# Properties predicted by machine learning for known or invented materials

CsBa₃SrBi₃O₁₁ (space group C2/m, No. 12), (010) surface plane by ML-r²SCAN -> VBM depth below vacuum 4.4 eV
MgBeO₂ (space group Pna2₁, No. 33), (011) surface plane by ML-r²SCAN -> VBM depth below vacuum 6.0 eV
K₂TlGdI₆ (space group P2₁/c, No. 14), (011) surface plane by ML-r2SCAN+rVV10 -> VBM depth below vacuum 5.9 eV
CaMg3Se4 (space group P-3m1), (0001) surface by ML-r²SCAN -> VBM depth below vacuum 5.8 eV
Gd5W2O12 (space group C2/m), (11-2) surface by ML-r2SCAN+U -> VBM depth below vacuum 3.9 eV
neodymium orthoborate (space group R3̄c, No. 167), (101̄7) surface plane by ML-r²SCAN (remark: 4f levels left out) -> VBM depth below vacuum 5.9 eV
Hg(BrO3)2 (space group P-1), (01-2) surface by ML-GGA-PBEsol -> VBM depth below vacuum 7.4 eV
ZnSc₂Se₄ (space group Pnma, No. 62), (101) surface plane by ML-r²SCAN -> VBM depth below vacuum 5.7 eV
Li₂Ge₂Te₃ (space group R3̄m, No. 166), (112̄3) surface plane by ML-r2SCAN+rVV10 -> VBM depth below vacuum 4.6 eV
Sr₃TeO₄Br₂ (space group Amm2, No. 38), (111) surface plane by ML-r2SCAN+rVV10 -> VBM depth below vacuum 5.5 eV
antimony triiodide (space group Pmmn, No. 59), (010) surface plane by ML-r2SCAN+rVV10 -> VBM depth below vacuum 6.3 eV
ZnGeN2 (space group Pna21), (100) surface by ML-r²SCAN -> VBM depth below vacuum 5.6 eV
tantala (space group C2/c, No. 15), (111) surface plane by ML-r²SCAN -> VBM depth below vacuum 7.5 eV
NaCaSb (space group P4/nmm, No. 129), (111) surface plane by ML-r2SCAN+rVV10 -> VBM depth below vacuum 3.5 eV
Rb₂Y₂Al₂OS₆ (space group P3̄1m, No. 162), (101̄1) surface plane by ML-r²SCAN -> VBM depth below vacuum 4.9 eV
SrCuInP₂ (space group C2/m, No. 12), (001) surface plane by ML-r²SCAN -> VBM depth below vacuum 3.5 eV
TbGeSe₃ (space group P2₁/c, No. 14), (100) surface plane by ML-r2SCAN+D4 (remark: 4f levels left out) -> VBM depth below vacuum 5.6 eV
LuRhO₃ perovskite, (201) surface plane by ML-r²SCAN -> VBM depth below vacuum 4.9 eV
Zr₂TiPt₄Sb₄ (space group I4̄2m, No. 121), (101) surface plane by ML-r²SCAN -> VBM depth below vacuum 4.4 eV
ThNH (space group R3̄m, No. 166), (0001) surface plane by ML-r2SCAN+rVV10 -> VBM depth below vacuum 4.5 eV
Zn3Si2 (space group P-1), (001) surface by ML-r²SCAN -> VBM depth below vacuum 4.4 eV
Na2S3 (space group C2/c), (310) surface by ML-r2SCAN+rVV10 -> VBM depth below vacuum 4.7 eV
CsSbBrF3 (space group P-1), (112) surface by ML-r²SCAN -> VBM depth below vacuum 6.4 eV
Zn₄KP₃ (space group R3̄m, No. 166), (011̄8) surface plane by ML-r2SCAN+rVV10 -> VBM depth below vacuum 3.8 eV